compound & space group & case & functional & remark & result \\
\hline
melt-quenched amorphous Si-Zr-O (cation ratio Si:Zr = 53:47) & - & - & ML-r2SCAN+rVV10 & a learned potential made the glass & density 3.65 g/cm³ \\
film of HfRh$_{3}$ on Si(001), with interfacial Te & - & - & ML-r2SCAN with HSE06 band edges & this method failed a lab check & electron barrier 0.44 eV \\
trigonal AlNiPd(10-10) slab & P-3m1 & - & ML-r2SCAN meta-GGA & - & work function 4.62 eV \\
monoclinic FeCu$_{3}$Lu$_{2}$O$_{6}$ & C2/m & - & ML-r2SCAN+U+rVV10 & - & shear modulus 41.4 GPa \\
amorphous Zr0.9Zn0.1O1.9 on monolayer MoS2 & - & - & ML-r2SCAN with hybrid band edges & a learned potential made the glass; this method failed a lab check & electron barrier 1.94 eV \\
monoclinic GaLi$_{2}$BSe$_{2}$S$_{2}$ & P2$_{1}$ & - & ML-G0W0 with spin-orbit coupling & - & predicted band gap 4.27 eV \\
hexagonal InZr$_{2}$ & P6$_{3}$/mmc & - & ML-r2SCAN meta-GGA & - & formation energy -0.33 eV/atom \\
trigonal MnSrCs$_{2}$Br$_{6}$ & P-3m1 & - & ML-HSE06 hybrid DFT & - & predicted band gap 4.79 eV \\
V8Fe4Te3Pt4N & Pmm2 & (111) surface & an ML model of the study of adsorption in HSE06+D4 (starting from r2SCAN's structures) & - & adsorption energy of OH by HSE06+D4 -1.70 eV \\
MgZr2Te3 & R3m & - & ML-r2SCAN meta-GGA & - & shear modulus 39.2 GPa \\
cubic Y$_{2}$C$_{3}$O$_{9}$ & I2$_{1}$3 & neutral V$_{C}$ defect, C-rich limit & ML-r2SCAN meta-GGA & - & formation energy 6.57 eV \\
hexagonal TiHoB$_{4}$ & P6/mmm & - & ML-r2SCAN meta-GGA & - & resistivity at 300 K 8.9 μΩ cm \\
triclinic TiRhOF$_{5}$ & P1 & - & ML-r2SCAN, quasi-harmonic to first order & - & mean linear thermal expansion at 300 K by r2SCAN 15.3 10⁻⁶/K \\
tetragonal Sn & I4$_{1}$/amd & isolated Mn solute atom & ML-r2SCAN meta-GGA & - & heat of solution from its element 0.54 eV \\
tetragonal In$_{2}$SiTe & I-42d & - & ML-r2SCAN meta-GGA & - & shear modulus 22.6 GPa \\
TaB2 on Si(110), with segregated Sn & - & - & ML-r2SCAN meta-GGA & - & interface energy 1.20 J/m² \\
monoclinic Rh$_{2}$NdSe$_{2}$ & P2$_{1}$/m & - & ML-r2SCAN meta-GGA & - & plasma frequency 2.57 eV \\
orthorhombic Tl$_{2}$Sc$_{5}$Ge$_{2}$ & Cmce & - & ML-r2SCAN meta-GGA & - & formation energy -0.68 eV/atom \\
FeTe6Pd7 & Aem2 & (010) surface & ML-r2SCAN meta-GGA & - & surface energy 0.39 J/m2 \\
amorphous Sn46In34Zn17Ga3 oxide & - & - & ML-r2SCAN meta-GGA & a learned potential made the glass & static dielectric constant 15.2 \\
interface between CuAu(101) and Zr-terminated SrZrO$_{3}$(010) & - & - & ML-r2SCAN+rVV10 with HSE06 band edges & - & electron barrier 2.30 eV \\
trigonal MgCa$_{2}$BaSi$_{2}$O$_{8}$ & P-3 & Sr$_{Ca}$ defect, at the allowed chemical potentials that minimize its formation energy & ML-r2SCAN with HSE06 band edges & further charges may be stable & formation energy with Fermi level in mid gap 0.22 eV \\
cubic CoCs$_{2}$F$_{6}$ & Fm-3m & - & ML-r2SCAN+U and HSE06 & - & static dielectric constant 4.68 \\
triclinic CdK$_{4}$As$_{2}$ & P1 & calculated at 300 K & ML-r2SCAN meta-GGA & - & isotopically pure lattice thermal conductivity 0.60 W/(m K) \\